formula	symmetry	system	theory	result
TaSmSr2O6	P21/c, No. 14	absolute temperature 300 K	ML-r²SCAN	isotopically pure lattice thermal conductivity 2.51 W/(m K)
SnURb2S4	P2/m, No. 10	-	ML-r²SCAN+rVV10	mean lattice thermal conductivity with one isotope of each element at 300 K by the Boltzmann equation in r2SCAN 1.36 W/(m K)
NbSr3N3	P63/m, No. 176	absolute temperature 300 K	ML-r²SCAN	isotopically pure lattice thermal conductivity 3.3 W/(m K)
In5P8S5	C2, No. 5	temperature: 300	ML-r²SCAN+rVV10	mean lattice thermal conductivity with one isotope of each element at 300 K by the Boltzmann equation in r2SCAN 2.42 W/(m K)
Ge2TeS	Ccce	at 300 K	ML-r²SCAN+rVV10	isotopically pure lattice thermal conductivity 2.96 W/(m K)
InMg2AgTe4	Pmn21, No. 31	temperature: 300	ML-r²SCAN+rVV10	mean lattice thermal conductivity with one isotope of each element at 300 K by the Boltzmann equation in r2SCAN 2.03 W/(m K)
Li3As11	Cm	temperature: 300	ML-r²SCAN	mean lattice thermal conductivity with one isotope of each element at 300 K by the Boltzmann equation in r2SCAN 1.36 W/(m K)
Mg3(AlO3)(PO4)	Cm	at 300 K	ML-r²SCAN	isotopically pure lattice thermal conductivity 6.0 W/(m K)
Mg6SiSn2Ge	Immm, No. 71	absolute temperature 300 K	ML-r²SCAN	isotopically pure lattice thermal conductivity 2.55 W/(m K)
BiAgRa2O6	P21/c, No. 14	absolute temperature 300 K	ML-r²SCAN	isotopically pure lattice thermal conductivity 1.86 W/(m K)
AgNa5Ge2S7	P21, No. 4	absolute temperature 300 K	ML-r²SCAN	isotopically pure lattice thermal conductivity 0.47 W/(m K)
CaTa2O6	C2/c	-	ML-r²SCAN	mean lattice thermal conductivity with one isotope of each element at 300 K by the Boltzmann equation in r2SCAN 4.9 W/(m K)